- monoclinic AcSiS3 (010) (space group No. 14): ML-r2SCAN meta-GGA ionization potential (IP) 5.7 eV
- Ca4IrO6 (space group R-3c), (11-20) surface: ML-r2SCAN meta-GGA ionization potential (IP) 2.9 eV
- rhombohedral NdBiTe3 (0001) (space group No. 166): ML-r2SCAN+U+rVV10 (remark: 4f levels left out) ionization potential (IP) 5.9 eV
- monoclinic PdMoO4 (010) (space group No. 13): ML-r2SCAN+U ionization potential (IP) 6.2 eV
- monoclinic Na8Li3BeCu5S9 (13-1) (space group No. 12): ML-r2SCAN+rVV10 ionization potential (IP) 3.7 eV
- monoclinic CuMgCdAlSe4 (010) (space group No. 7): ML-r2SCAN+rVV10 ionization potential (IP) 5.5 eV
- Ga2GeS (space group C2/m), (131) surface: ML-r2SCAN+rVV10 ionization potential (IP) 5.0 eV
- tetragonal CdIn2SiN4 (102) (space group No. 121): ML-r2SCAN meta-GGA ionization potential (IP) 5.2 eV
- orthorhombic CsFeF4 (010) (space group No. 63): ML-r2SCAN+U ionization potential (IP) 6.2 eV
- orthorhombic Ag2CdSiS4 (010) (space group No. 33): ML-r2SCAN+rVV10 ionization potential (IP) 6.0 eV
- hexagonal CaSb2O6 (0001) (space group No. 193): ML-r2SCAN meta-GGA ionization potential (IP) 5.6 eV
- tetragonal GaSb4F13 (102) (space group No. 82): ML-r2SCAN meta-GGA ionization potential (IP) 7.2 eV
- triclinic Ba3LaYS6 (001) (space group No. 1): ML-r2SCAN+rVV10 ionization potential (IP) 4.8 eV
- NdP3O9 (space group C2221), (110) surface: ML-r2SCAN+rVV10 (remark: 4f levels left out) ionization potential (IP) 6.8 eV
- trigonal K2HfF6 (0001) (space group No. 164): ML-r2SCAN+rVV10 ionization potential (IP) 8.5 eV
- orthorhombic CsSiON (010) (space group No. 29): ML-r2SCAN meta-GGA ionization potential (IP) 2.2 eV
- K3TaO4 (space group Pnma), (010) surface: ML-r2SCAN+rVV10 ionization potential (IP) 4.4 eV
- monoclinic KLuSiS4 (10-1) (space group No. 4): ML-r2SCAN+rVV10 ionization potential (IP) 5.3 eV
- orthorhombic TiZn3In9P13 (010) (space group No. 38): ML-r2SCAN+rVV10 ionization potential (IP) 5.2 eV
- cubic Tb3ScS6 (111) (space group No. 206): ML-r2SCAN meta-GGA (remark: 4f levels left out) ionization potential (IP) 6.0 eV
- Re3S4Br (space group P21/c), (001) surface: ML-r2SCAN meta-GGA ionization potential (IP) 6.3 eV
- orthorhombic LiHf2N3 (110) (space group No. 36): ML-r2SCAN+rVV10 ionization potential (IP) 4.6 eV
- monoclinic CaHf2SnO6 (11-1) (space group No. 10): ML-r2SCAN meta-GGA ionization potential (IP) 5.2 eV
- SrSiN2 (space group I-42d), (110) surface: ML-r2SCAN meta-GGA ionization potential (IP) 3.9 eV
- cubic K2MgCdSb2 (110) (space group No. 216): ML-r2SCAN meta-GGA ionization potential (IP) 3.4 eV
- cubic Cs12Ag5I11 (110) (space group No. 229): ML-r2SCAN+D4 ionization potential (IP) 3.2 eV
- tetragonal MgSnAs2 (312) (space group No. 122): ML-r2SCAN meta-GGA ionization potential (IP) 5.2 eV
- hexagonal CaO (10-10) (space group No. 186): ML-r2SCAN meta-GGA ionization potential (IP) 3.9 eV
- trigonal NaHo9Si6O26 (0001) (space group No. 143): ML-r2SCAN meta-GGA (remark: 4f levels left out) ionization potential (IP) 5.7 eV
- monoclinic Na2Mg2AlV3O12 (010) (space group No. 9): ML-DFT (PBEsol) ionization potential (IP) 6.7 eV
- monoclinic Ba5Al2S8 (001) (space group No. 15): ML-r2SCAN meta-GGA ionization potential (IP) 4.9 eV
- C17H16O4 (space group P1), (001) surface: ML-r2SCAN meta-GGA ionization potential (IP) 5.2 eV